Estimates, from a fitted model

For each compound: ML-estimated ε_0; ML-estimated bulk modulus B [GPa]; ML-estimated melting temperature [K]; ML-estimated volume per atom [Å³]; ML-estimated Young's modulus [GPa]
TbTiNbO$_{6}$ 28 151 2015 12.17 180
Cs$_{3}$H$_{9}$Bi$_{2}$ 9 10.4 543 22.5 16
sphalerite-type CuF 7.9 63 867 13.46 35
Cs$_{2}$Sr$_{4}$SiSb$_{6}$O$_{22}$ 15 109 1617 14.55 140
Ba2Mg0.96Zn0.04WO6 18 136 2193 13.31 200
NiGeF$_{6}$ 4.9 33.1 1030 11.79 80
La$_{6}$YbTaTiO$_{15}$ 26 132 2314 14.96 160
Ba$_{4}$NdB$_{3}$O$_{10}$ 12 76 1770 15.49 80
FeCu$_{2}$O$_{3}$ 14 128 1423 10.86 110
BeGeAs$_{2}$ 12 78 1392 19.59 130
Sb(CoF6)F2 5.1 21.9 589 13.46 37
NaYb$_{2}$HO$_{3}$ 14 76 1439 12.85 100
Cl$_{13}$Cs$_{3}$MnSc$_{2}$ 6.5 14.0 760 29.9 19
ordered Ba$_{1.5}$Ca$_{0.5}$Ta$_{2}$O$_{7}$ 39 115 1886 14.19 180
YbNdS3 19 82 1824 22.7 90
CsBr$_{0.96}$F$_{0.04}$ 6.5 15.9 888 39.7 21
La$_{2}$MnCoSe$_{6}$ 22 61 1372 22.9 70
ordered Si$_{0.75}$Sn$_{0.25}$O$_{2}$ 6.7 98 1614 12.40 150
Fm$\bar{3}$m Li$_{2}$CaTiS$_{4}$ 18 45.5 1370 19.22 60
Sr$_{5}$Ta$_{3.55}$Nb$_{0.45}$O$_{15}$ 34 128 2007 13.38 170
AuO 13 82 1020 14.35 58
Pb$_{3}$GeTa$_{2}$O$_{9}$ 100 87 1437 14.11 110
In$_{2}$S$_{2.97}$Se$_{0.03}$ 18 57 1271 23.2 58
NaCl$_{2}$ 5.7 15.3 479 25.0 17